Machine-learning estimates, not calculations

formula	symmetry	case	functional	pair binding energy (Fermi level in the middle of the gap, > 0 is attractive) [eV]
4H-SiC	P63mc	vacancy of Si next to interstitial Fe	surrogate hybrid DFT (HSE06)	3.58